* Co3NiF12 (C2/c): ML-r2SCAN+U+rVV10 (remark: without LO-TO splitting) top optical phonon 665 cm-1
* melt-quenched amorphous (HfO2)0.675(La2O3)0.219(Ta2O5)0.106: ML-r2SCAN+rVV10 (remark: a learned potential made the glass) density 8.1 g/cm³
* NH4AlF4 (P42/mbc): ML-r2SCAN+rVV10 mean electron mass 0.5 m_e
* KNbO3/CaZrO3 heterojunction, (001) orientation, at the in-plane lattice constant of KNbO3: an ML model of a dielectric-dependent hybrid + spin-orbit coupling (remark: this method failed a lab check) electron barrier from the first layer into the second 2.8 eV
* amorphous Sb37Te26Se37: ML-r2SCAN with HSE06's shift (remark: a learned potential made the glass; this method failed a lab check) predicted Tauc gap 1.0 eV
* melt-quenched amorphous Ge44Sb21Se35 (at.%): ML-r2SCAN+rVV10 (remark: a learned potential made the glass) Young's modulus 36 GPa
* melt-quenched amorphous (MgO)0.549(SiO2)0.352(Ta2O5)0.099: ML-r2SCAN meta-GGA (remark: a learned potential made the glass) formation energy -2.9 eV/atom
* Ti (P63/mmc), isolated Ga solute atom: ML-r2SCAN meta-GGA heat of solution from its element -1.1 eV